Within ML-r2SCAN+rVV10, La$_{6}$AsS$_{5}$ (C2/m, no. 12) is found to have an ε$_{2}$^inter(5 eV) of 4.6.
Zn2Sc2O5 (Pca21) was studied in ML-DFT-HSE06, where its estimated E$_{g}$^dir equals 4.2 eV.
Within ML-DFT-HSE06, the potassium self-interstitial in KErS$_{2}$ (R-3m, no. 166) (remark: further charges may be stable; 4f levels left out) is found to have a charge-state transition level (+1/0) under the CBM of 0.0 eV.
La2Mg3TiNiO9 (C2) was studied in ML-DFT-r2SCAN, where its phonon free energy at 600 K equals -49 meV per atom.
Bi(0001) on W2C(101) (ζ-Fe2N structure) was studied in ML-r2SCAN+rVV10 (remark: this method failed a lab check), where its adhesion work (no more than twice the surface energy of the metal) equals 0.6 J/m².
Within ML-DD-RSH-CAM, antisite aluminum on the germanium sublattice in Al$_{2}$GeO$_{5}$ (Pnma, no. 62) (remark: further charges may be stable) is found to have a charge-state transition level (+1/0) under the CBM of 6.1 eV.
Ag$_{2}$Bi$_{4}$Se$_{3}$S$_{3}$ (Pn-3m, no. 224) was studied in ML-r2SCAN+rVV10, where its absorption cross section per unit volume of a small sphere in water from 400 to 700 nm equals 8.3 μm²/μm³.
Hg$_{2}$CdSe$_{2}$S (Cmc2$_{1}$, no. 36) was studied in ML-r2SCAN+rVV10, where its phonon free energy at 100 K equals 11 meV per atom.
Sr$_{2}$Ge$_{4}$O$_{9}$F$_{2}$ (C2/m, no. 12) was studied in ML-DFT-r2SCAN, where its r2SCAN-calculated gap in the absence of spin-orbit effects equals 3.9 eV.
LaPt$_{2}$Cu$_{4}$ (I4/mmm, no. 139) was studied in ML-DFT-r2SCAN, where its ε$_{2}$^inter(0.75 eV) equals 51.
Within ML-DFT-r2SCAN, Hf$_{6}$Mg$_{7}$Al$_{6}$Ag$_{5}$Ir$_{8}$ (P-4m2, no. 115) is found to have a maximum Drude plasma frequency of 3.3 eV.
Within ML-DFT-r2SCAN, InNiIrAl (R3, no. 146) is found to have an elastic stiffness C44 of 61 GPa.